Machine-learned estimates follow: all values approximate what the named method would give, and none is a calculation or measurement. Some random noise has been added.

For the Re (0001)/TaN-ended ε-TaN-type TaN (11-21) junction incorporating B at an areal density of 10.5 nm^-2 (remark: this method has passed no lab check, and failed one on pairs that react), we find the ML-predicted r²SCAN+rVV10 relaxed work of separation (cost per unit area of detaching the film, with the impurity on the more favourable face) to be 4.3 J m-2.
Entry for Sb (0001) deposited over 7.4e14 O atoms per square centimetre on Mo-ended Mo3Si (001) (remark: this method has passed no lab check, and failed one on pairs that react): ML-predicted r²SCAN+rVV10 work of adhesion (energy per area to part the interface into relaxed surfaces, leaving the impurity where the energy is lower) = about 1.0 J m-2.
Question: For TiN (001) on rock salt-type TaN (001) with F at an areal density of 13.0 nm^-2 between them (remark: not checked against measurements), what is the separation energy per unit area (after relaxation, impurity kept on the side that minimizes the energy) in ML-predicted r²SCAN? Answer: 0.5 J m-2.
The work of separation (relaxed, with the impurity staying on whichever surface gives the lower energy) that ML-predicted r²SCAN assigns to CuAu (101) deposited over 7.4 atoms of O per square nanometre on WSi2 (101) (remark: not checked against measurements) is about 0.9 J m-2.
For reference, the ML-predicted r²SCAN work of separation after relaxation for the Pt (111)/RuO2 (100) interface with H at a dose of 8.7e14 cm^-2 (remark: not checked against measurements) is 1.0 J m-2.
The ML-predicted r²SCAN separation energy per unit area (after relaxation, impurity kept on the side that minimizes the energy) for the In (101)/HfN (001) boundary decorated with 4.5 atoms/nm² of Mn (remark: not checked against measurements) is about 1.9 J m-2.
ML-predicted r²SCAN work of separation after relaxation for an interface holding 3.5e14 O atoms per square centimetre between Pd (001) and CaO (001) (remark: not checked against measurements): 0.6 J m-2.
The impurity-modified work of separation for β-silicon nitride-type Si3N4 (0001) coated with Re (0001), with 1.0e15 H atoms per square centimetre at the boundary (remark: not checked against measurements), according to ML-predicted r²SCAN, is 1.42 J m-2.
ML-predicted r²SCAN+rVV10 puts the relaxed separation work (lower of the values for leaving the impurity on the film or on the substrate) for In (101) deposited over 8.9 atoms/nm² of B on corundum-type Al2O3 (0001) (remark: this method failed a lab check: a work of adhesion's change between two substrates) at about 1.1 J m-2.
The relaxed interfacial work of separation that ML-predicted r²SCAN assigns to In (101) in contact with Sr-ended SrVO3 (001) across an interface containing B impurities at 9.6e14 cm⁻² (remark: not checked against measurements) is 0.8 J m-2.
The work of adhesion (energy per area to part the interface into relaxed surfaces, leaving the impurity where the energy is lower) for an interface holding O at an areal density of 2.5 nm^-2 between Co (0001) and rutile-type TiO2 (100) (remark: this method failed a lab check: a work of adhesion's change between two substrates), according to ML-predicted r²SCAN+rVV10, is 0.9 J m-2.
For the Cu3Au (111)/VB (101) interface with S at 0.42 monolayer coverage (remark: this method has passed no lab check, and failed one on pairs that react), the work of adhesion (energy per area to part the interface into relaxed surfaces, leaving the impurity where the energy is lower) expected from ML-predicted r²SCAN+rVV10 is about 1.0 J m-2.
For an interface holding 0.13 ML of S between Ni (111) and baddeleyite-type ZrO2 (001) (remark: not checked against measurements), the work of separation expected from ML-predicted r²SCAN is 0.4 J m-2.
Question: For the Na (110)/SrF2 (111) stack with O impurities at 8.3e14 cm⁻² between the layers (remark: this method failed a lab check: a work of adhesion's change between two substrates), what is the interfacial work of separation (both surfaces relaxed, impurity retained by the one that binds it more strongly) in ML-predicted r²SCAN+rVV10? Answer: 0.5 J m-2.
